monoclinic Cu3PaSrRb6SbO12 (C2) by ML-r2SCAN -> electronic permittivity by r2SCAN 3.88
tetragonal TiNaBS3O (I-4) by ML-r2SCAN -> electronic permittivity 5.66
Ba2FeNbO6 (P21) by ML-r²SCAN+U -> electronic permittivity 5.22
tetragonal Zn4Ti3ZrN8 (I41/amd) by ML-HSE06 -> electronic permittivity 9.1
AgBiPbC4O6 (I41/amd) by ML-HSE06, on the structure from r²SCAN+U -> electronic permittivity in HSE06 3.86
tetragonal NiMgBF7 (P-4) by ML-HSE06 -> electronic permittivity 1.94
monoclinic Al2In3As5 (C2) by ML-HSEsol -> electronic permittivity 9.8
rhombohedral WMoAl9O18 (R-3) by ML-HSE06 -> electronic permittivity 3.76
orthorhombic CeRbGeS4 (Fdd2) by ML-r²SCANh -> electronic permittivity 4.17
rhombohedral Sc4CuO8 (R-3m) by ML-HSE06 -> electronic permittivity 5.68
hexagonal MoOS (P-6m2) by ML-r²SCAN and r²SCAN+rVV10 -> electronic permittivity 10.4
monoclinic silver(I) fluorosulfate (P21) by ML-r2SCAN -> electronic permittivity 2.61
rhombohedral TlKS2 (R-3m) by ML-r2SCAN -> electronic permittivity 6.25
monoclinic ZrTl2F6 (C2/m) by ML-HSE06 -> electronic permittivity 2.84
monoclinic TiZnSb2O8 (P2) by ML-r2SCAN -> electronic permittivity 4.74
monoclinic Sr5GeSe6 (C2/m) by ML-HSE06 -> electronic permittivity 5.61
SrZrSe3 (Pnma) by ML-r2SCAN -> electronic permittivity by r2SCAN 9.1
trigonal Sb4MgTe7 (P-3m1) by ML-r2SCAN -> electronic permittivity by r2SCAN 26.0
Hg3ZnTe4 (I-42m) by ML-r²SCAN and r²SCAN+rVV10 -> electronic permittivity 12.8
CdZnSi2As4 (I-4) by ML-HSEsol -> electronic permittivity 10.6
monoclinic Zn2MoO7S (P21) by ML-HSE06 -> electronic permittivity 3.06
monoclinic ZnIn2O4 (C2/m) by ML-r2SCAN -> electronic permittivity 4.29
trigonal CaBAsO5 (P3121) by ML-HSE06 -> electronic permittivity 2.89
orthorhombic AlCuBa4Sb4 (I222) by ML-r²SCAN and r²SCAN+rVV10 -> electronic permittivity 10.8
Ca2MgNpN4 (I4/mmm) by ML-r2SCAN -> electronic permittivity 7.26
cubic Ir4InKO8 (F-43m) by ML-HSE06 -> electronic permittivity 5.87
monoclinic Ba4Au2AsBi (Cm) by ML-HSE06 -> electronic permittivity 11.5
monoclinic NiZn2As2O8 (Cm) by ML-r2SCAN -> electronic permittivity 3.60
Sc3O3(PO4) (R3m) by ML-HSE06 -> electronic permittivity 3.29
C14H17N3S (P-1) by ML-HSE06 -> electronic permittivity 2.95
Si3P2Se3S2 (C2) by ML-r2SCAN -> electronic permittivity by r2SCAN 5.93
monoclinic BaGeO4H2 (Cc) by ML-r2SCAN -> electronic permittivity 2.86